None of the values below was calculated or measured; each is a machine-learned estimate of what the named method would yield. Some random noise has been added.

The entry for a layer of In(101) on a substrate of N-ended tungsten carbide-type TaN(0001) with C at a coverage of 1.29 ML sandwiched between them (remark: not checked against measurements) records the ML-predicted r2SCAN film-substrate work of separation (including relaxation, with the impurity remaining on the surface where it is more stable) as 0.5 J/m2.
For the interfacial work of separation (both surfaces relaxed, impurity retained by the one that binds it more strongly) for Sb(0001) bonded to Zr-ended ZrB2(0001) (aluminium diboride structure) with B impurities at 1.2e15 cm⁻² in between (remark: this method has passed no lab check, and failed one on pairs that react), the ML-predicted r2SCAN+rVV10 value is 1.3 J/m².
Within ML-predicted r2SCAN, the work of separation for the Sn(100)/α-MoB-type MoB(110) interface after the addition of 8.1 S atoms per square nanometre (remark: not checked against measurements) comes to about 0.3 J/m2.
Within ML-predicted r2SCAN+rVV10, the interfacial work of separation for an interface holding 6.9 C atoms per square nanometre between Ir(111) and delafossite-type PtCoO2(11-20) (remark: this method has passed no lab check, and failed one on pairs that react) comes to 2.39 J/m².
ML-predicted r2SCAN+rVV10 | tungsten carbide-type TaN(10-10) covered first with 3.2e14 atoms/cm² of S and then with Ag(001) (remark: this method has passed no lab check, and failed one on pairs that react) | work of separation (relaxed separated slabs minus the joined interface, per unit area, with the impurity on its preferred side) | 1.14 J/m²
Density functional theory with ML-predicted r2SCAN+rVV10 puts the relaxed work of adhesion for Pb(111)/Ta-ended Ta2AlC(0001) (211 MAX structure) with S at an areal density of 8.2 nm^-2 between film and substrate (remark: this method has passed no lab check, and failed one on pairs that react) at 0.7 J/m2.
This section concerns Au(001) in contact with ZrSiO4(101) (zircon structure) across an interface containing Zr at an areal density of 6.8 nm^-2 (remark: not checked against measurements), whose relaxed work of separation in ML-predicted r2SCAN is 2.1 J/m².
According to ML-predicted r2SCAN+rVV10, the relaxed separation energy per unit area for an overlayer of Nb(110) on SrO-ended SrTiO3(001) (cubic perovskite structure) with 10.5 atoms/nm² of B at the buried interface (remark: this method failed a lab check: a work of adhesion's change between two substrates) equals about 1.63 J/m2.
The ML-predicted r2SCAN value of the relaxed adhesion energy (work per area to split the interface, minimized over which surface keeps the impurity) for Si-ended X1 oxyorthosilicate-type La2SiO5(010) covered first with C at a coverage of 1/4 ML and then with Cu(111) (remark: not checked against measurements) is 0.7 J/m2.
